Within ML-HSE06 + SOC, In0.3125Ga0.6875As0.25Sb0.75/InAs on InAs(110) (remark: this method failed a lab check) is found to have a hole barrier from the first layer into the second of 0.6 eV.

Within ML-HSE06 + SOC, Al0.0625Ga0.9375As0.1875Sb0.8125/In0.0625Al0.9375As0.8125Sb0.1875 on GaSb(110) (remark: this method failed a lab check) is found to have a hole barrier from the first layer into the second of 0.6 eV.

Within ML-HSE06 + SOC, the junction between GaAs0.5625Sb0.4375 and Zn0.4375Cd0.5625S grown on GaAs(001) (remark: this method failed a lab check) is found to have a hole barrier from the first layer into the second of 2.0 eV.

Within ML-HSE06 + SOC, the junction between In0.625Al0.0625Ga0.3125As and In0.5Al0.5Sb grown on InP(110) (remark: this method failed a lab check) is found to have a hole barrier from the first layer into the second of -0.9 eV.